Estimates for ideal, clean interfaces

| formula | method | remark | work of separation [J/m²] |
|---|---|---|---|
| rhombohedral GaF3(01-12)/orthorhombic BiGaO3(010) stack | surrogate r2SCAN+rVV10 | - | 0.38 |
| cubic NiAl(110)/hexagonal Cd(10-10) stack | surrogate r2SCAN+rVV10 | - | 1.73 |
| interface between Fe(110) and B-terminated Ta2B(001) | surrogate r2SCAN+rVV10 | this method has passed no lab check, and failed one on pairs that react | 4.94 |
| Al3Sc(111) on Mo-ended SrMoO3(001) (cubic perovskite structure) | surrogate r2SCAN+rVV10 | this method has passed no lab check, and failed one on pairs that react | 2.23 |
| cubic LuIr2(111)/cubic Cu3Au(100) stack | surrogate r2SCAN+rVV10 | - | 3.81 |
| tetragonal Pd4S(001)/tetragonal Fe2B(001) stack | surrogate r2SCAN+rVV10 | - | 4.4 |
| cubic Ir(110)/cubic V3Sb(100) stack | surrogate r2SCAN+rVV10 | - | 5.63 |
| tetragonal Y2BiO2(001)/cubic KH(100) stack | surrogate r2SCAN+rVV10 | this method failed a lab check: work of separation | 0.8 |
| orthorhombic Ti9Se2(100)/cubic NbIr3(110) stack | surrogate r2SCAN+rVV10 | - | 5.86 |
| Pm-3m TbZn(111) on Pnnm RuP2(101) | surrogate r2SCAN+rVV10 | this method failed a lab check: work of separation | 3.28 |
| Fd-3m LiGa(110) on P21/c LaTaO4(100) | surrogate r2SCAN+rVV10 | this method failed a lab check: work of separation | 0.96 |
| cubic NiAl(110)/tetragonal Bi2OS2(001) stack | surrogate r2SCAN+rVV10 | this method failed a lab check: work of separation | 1 |
| Fm-3m AgBr(100) on R-3m Ba3P2O8(0001) | surrogate r2SCAN+rVV10 | - | 0.43 |
| tetragonal Hf3Te2(001)/cubic BAs(110) stack | surrogate r2SCAN+rVV10 | this method failed a lab check: work of separation | 0.34 |
| cubic NbO(100)/cubic ZrN(100) stack | surrogate r2SCAN+rVV10 | - | 2.21 |
| orthorhombic Pd2B(101)/tetragonal MoO2(101) stack | surrogate r2SCAN+rVV10 | - | 2.14 |
| tetragonal FeNi(101)/orthorhombic ZrGe2(021) stack | surrogate r2SCAN+rVV10 | - | 2.82 |
| cubic HfMo2(111)/rhombohedral Bi2Se3(0001) stack | surrogate r2SCAN+rVV10 | this method failed a lab check: work of separation | 2.7 |
| tetragonal CoSn2(110)/hexagonal ZrTe(10-11) stack | surrogate r2SCAN+rVV10 | - | 1.96 |
| cubic LaMg2(100)/tetragonal NbAs(001) stack | surrogate r2SCAN+rVV10 | - | 2.81 |
| tetragonal Sn(100)/orthorhombic CaZrO3(100) stack | surrogate r2SCAN+rVV10 | this method failed a lab check: work of separation | 0.75 |
| rhombohedral MoB2(01-12)/rhombohedral Ba2NF(0001) stack | surrogate r2SCAN+rVV10 | this method failed a lab check: work of separation | 1.25 |
| cubic Cu3Au(100)/monoclinic Pd7Se2(10-1) stack | surrogate r2SCAN+rVV10 | - | 3.31 |
| Ni(001) on OsO2(110) (rutile structure) | surrogate r2SCAN+rVV10 | this method has passed no lab check, and failed one on pairs that react | 2.85 |